Estimated by a model fitted to DFT

When substitutional W on the Hf site adjacent to Re substituting for Hf in monoclinic HfO2 (P21/c) is calculated with ML-estimated HSE06, the binding energy (positive if they attract) (Re_Hf(+3) + W_Hf(+2) → Re_Hf–W_Hf(+5)) is -1.11 eV. When Si at a site normally held by Ga directly beside a vacancy left by a missing Ga atom in wurtzite GaN is calculated with ML-estimated HSE06, the charge-conserving binding energy for Si_Ga(+1) + v_Ga(-1) → Si_Ga–v_Ga(0) is 0.89 eV. When B on Si's site next to interstitial N in 4H-SiC (P63mc) is calculated with ML-predicted HSE06, the binding energy (positive if they attract) (B_Si(-1) + N_i(+1) → B_Si–N_i(0)) is 2.27 eV.